Output of a DFT surrogate (not calculations)

| crystal | space group | functional | electron effective mass [electron masses] |
|---|---|---|---|
| Sr2MgSe3 | C2/c | ML-r²SCAN+rVV10 | 0.46 |
| FrRb2Li3As2 | #123 | ML-r²SCAN+rVV10 | 0.205 |
| Cs2MgO2 | Ibam | ML-r²SCAN | 0.40 |
| SrBi7Ti6O24 | #1 | ML-r²SCAN | 4.3 |
| Rb2PuI4Br2 | C2/m | ML-r²SCAN+rVV10 | 11.6 |
| K2SiTe2S | #2 | ML-r²SCAN+rVV10 | 1.10 |
| Ba(NH3)2Br2 | #166 | ML-r²SCAN+rVV10 | 0.39 |
| Rb3AgO3 | #12 | ML-r²SCAN+U | 4.0 |
| Ba4SiP4 | P42/nmc | ML-r²SCAN+rVV10 | 0.63 |
| CaIn2Ga2Se7 | #31 | ML-r²SCAN+rVV10 | 0.244 |
| Sr2Mn5Co3O12 | P21 | ML-r²SCAN+U | 4.4 |
| Cs2ZrO3 | #63 | ML-r²SCAN | 0.70 |
| Ba8Sr2Cl5F15 | #2 | ML-r²SCAN+rVV10 | 0.60 |
| Li6LuTl3P3S14 | #121 | ML-r²SCAN | 2.21 |
| La2Nd4S9 | P-4m2 | ML-HSE06 with spin-orbit coupling where it matters | 0.44 |
| NaSr4O4F | I4/m | ML-r²SCAN | 0.48 |
| CuIn2I4 | Pbam | ML-r²SCAN+rVV10 | 0.57 |
| K4GeTe4 | #137 | ML-r²SCAN+rVV10 | 0.71 |
| Sr2AuScO6 | #225 | ML-r²SCAN | 0.63 |
| Cs3Rb5(SeH)4I4 | #160 | ML-r²SCAN+rVV10 | 0.42 |
| CaSr3Sb2S | P63/m | ML-r²SCAN+rVV10 | 0.45 |
| C6H7ClINO4 | P-1 | ML-r²SCAN+rVV10 | 4.9 |
| Tl2OsF6 | #12 | ML-r²SCAN | 31 |
| AcGaMnMoO6 | #7 | ML-r²SCAN+U | 6.9 |
| TlLu3(BO3)4 | R32 | ML-r²SCAN+rVV10 | 0.75 |
| CoGa3Si2O10 | #18 | ML-r²SCAN | 20.3 |
| Ag2ScBSe4 | I-4 | ML-r²SCAN | 1.00 |
| RbUO3Br | #152 | ML-r²SCAN | 26.2 |
| Mg3SrO4 | Pm-3m | ML-r²SCAN | 0.35 |
| Sc2B4O9 | #193 | ML-HSE06 with spin-orbit coupling where it matters | 2.19 |
| CuZnAs2O7 | #14 | ML-HSE06 with spin-orbit coupling where it matters, over all directions | 11.4 |
| AgRh(SO4)2 | P-62m | ML-r²SCAN | 2.9 |